ML estimates for possibly hypothetical materials (not first-principles results)

CrMoPtV (space group F4̄3m) by ML-r2SCAN -> Re(ε) at 633 nm 5.9
SrPdPb (space group P-62m) by ML-r2SCAN -> Re(ε) at 633 nm -4.5
Al₃Cu₆Fe₂Mg₃Zr₄ (space group I4/mmm) by ML-r2SCAN -> Re(ε) at 633 nm -0.1
Ir₁₂Si₇Y₂ (space group P3̄) by ML-r2SCAN -> Re(ε) at 633 nm 6.4
Co₄FeZn₂Zr (space group P4/mmm) by ML-r2SCAN -> Re(ε) at 633 nm 3.3
MgSn₃Y (space group Pbcm) by ML-r2SCAN -> Re(ε) at 633 nm -11.0
PdSi₂Sr₄ (space group Cmmm) by ML-r2SCAN -> Re(ε) at 633 nm 4.3
GeNb₂Zr (space group Cmcm) by ML-r2SCAN -> Re(ε) at 633 nm -0.7
Ba₂Ge₂IrNi (space group P4̄m2) by ML-r2SCAN+rVV10 -> Re(ε) at 633 nm -0.3
BaCd2Zn9 (space group I41/amd) by ML-r2SCAN -> Re(ε) at 633 nm -16.9
Au₂In₃Y (space group Pmc2₁) by ML-r2SCAN -> Re(ε) at 633 nm -13.9
Sc4Cu3Ni3 (space group Immm) by ML-r2SCAN -> Re(ε) at 633 nm -4.6
BSe₄V₅ (space group I4/m) by ML-r2SCAN -> Re(ε) at 633 nm 9.0
In₆La₂Pt (space group Amm2) by ML-r2SCAN -> Re(ε) at 633 nm -4.8
HfTiGa2Cu2Al2 (space group P-4m2) by ML-r2SCAN -> Re(ε) at 633 nm 4.0
Ba₂IrMo₅Nb₇Sn₃ (space group P6₃mc) by ML-r2SCAN -> Re(ε) at 633 nm 3.7
BrSbSr (space group P2₁/m) by ML-r2SCAN+rVV10 -> Re(ε) at 633 nm -0.2
Mg6CuBi2 (space group P-62m) by ML-r2SCAN -> Re(ε) at 633 nm 0.7
SrCaRh (space group R-3m) by ML-r2SCAN+rVV10 -> Re(ε) at 633 nm -1.6
Ga3Te2 (space group P63/mmc) by ML-r2SCAN+rVV10 -> Re(ε) at 633 nm 8.9
Co₂FeW (space group Pmma) by ML-r2SCAN -> Re(ε) at 633 nm 6.4
N₂OPd₂Te (space group P2₁/c) by ML-r2SCAN -> Re(ε) at 633 nm 3.9
Fe₅RhTi₆ (space group C2/m) by ML-r2SCAN -> Re(ε) at 633 nm 5.7
Sr12Zn6Ga (space group Im-3) by ML-r2SCAN -> Re(ε) at 633 nm -7.3